Within ML-r²SCAN+rVV10, BaY₂Ti₃Rh₂O₁₃ (space group Cc) is found to have a K_0 of 190 GPa.

BaSc₃InC₂ (space group P4/nmm) was studied in ML-r2SCAN, where its K_0 equals 60 GPa.